Rough figures, taken from calculations and perturbed at random

approximate HSE predicts that a Ba–Si defect pair (Ba_Hf–Si_Hf) in monoclinic hafnium oxide in P2_1/c, monoclinic has an E_bind for EF at midgap (energy released on pairing) of 1.29 eV.

approximate HSE gives Se on P's site next to a vacancy of In in zinc-blende InP in F-43m (remark: Se_P–v_In can rearrange into a lower defect; v_In can rearrange into a lower defect) an E_bind for (Se_P-Va_In)′′ from Se_P^• + Va_In′′′ (energy released on pairing) of 1.08 eV.